These calculated values have been blurred a little, so none is exact

Crystal; Symmetry; Case; Theory; Remark; Association energy (energy released on pairing) for S_O[0] + W_Hf[2+] → (S_O-W_Hf)[2+] [eV]
monoclinic HfO2; P21/c; S on O's site next to W on Hf's site; approximate HSE06; a level of S_O–W_Hf may be missing; 0.81